Neural-network predictions for materials that may not exist (not calculations)

ML-hybrid DFT (HSE06) run on MgCdO2 (space group P-1), Cd vacancy defect (remark: further charges may be stable) finished: transition level below conduction band (0/-1) = 1.84 eV
ML-hybrid DFT (HSE06) run on As2O5 (space group P4_12_12), Si substitutional on As (remark: further charges may be stable) finished: transition level below conduction band (0/-1) = 2.62 eV
ML-r2SCAN with HSE06 band edges run on InGaP2 (space group I-42d), Si substitutional on Ga (remark: further charges may be stable) finished: transition level below conduction band (0/-1) = 0.01 eV
ML-hybrid DFT (HSE06) run on Pd(NO3)2 (space group P2_1/c), Pd vacancy defect (remark: further charges may be stable) finished: transition level below conduction band (0/-1) = 2.76 eV
ML-hybrid DFT (HSE06) run on V2O5 (space group Pnma), O interstitial (remark: further charges may be stable) finished: transition level below conduction band (0/-1) = 1.11 eV
ML-r2SCAN+rVV10 with HSE06 band edges run on MoSeS (space group P6_3mc), Sb substitutional on Mo (remark: further charges may be stable) finished: transition level below conduction band (0/-1) = 0.89 eV
ML-hybrid DFT (HSE06) run on Ag2TiS3 (space group Cmc2_1), Ni substitutional on Ti (remark: further charges may be stable) finished: transition level below conduction band (0/-1) = 1.21 eV
ML-DD-RSH-CAM run on Li8As2Te (space group I41md), Sb on Te's site (remark: further charges may be stable) finished: transition level below conduction band (0/-1) = 1.90 eV
ML-r2SCAN with HSE06 band edges run on HgSb2 (space group P2_1/c), Rh substitutional on Sb (remark: further charges may be stable) finished: transition level below conduction band (0/-1) = 0.24 eV
ML-hybrid DFT (HSE06) run on BiSbSe3 (space group R3m), Sn substitutional on Bi (remark: further charges may be stable) finished: transition level below conduction band (0/-1) = 0.65 eV
ML-hybrid DFT (HSE06) run on LaGa3GeAs6 (space group P-43m), Mn substitutional on Ga (remark: further charges may be stable) finished: transition level below conduction band (0/-1) = 0.53 eV
ML-r2SCAN+rVV10 with HSE06 band edges run on Ba2CdAs2 (space group Ibam), Cd-on-As antisite defect (remark: further charges may be stable) finished: transition level below conduction band (0/-1) = 0.23 eV
ML-hybrid DFT (HSE06) run on Au2O3 (space group Fdd2), N substitutional on O (remark: further charges may be stable) finished: transition level below conduction band (0/-1) = 0.52 eV
ML-hybrid DFT (HSE06) run on In4Ga4SbAs7 (space group P2_1), Eu substitutional on Sb (remark: further charges may be stable) finished: transition level below conduction band (0/-1) = 0.46 eV
ML-hybrid DFT (HSE06) run on Bi2Mg4O9 (space group P-3c1), Li substitutional on Mg (remark: further charges may be stable) finished: transition level below conduction band (0/-1) = 1.75 eV
ML-r2SCAN with HSE06 band edges run on FeTe2 (space group Pnnm), Sb substitutional on Te (remark: further charges may be stable) finished: transition level below conduction band (0/-1) = 0.99 eV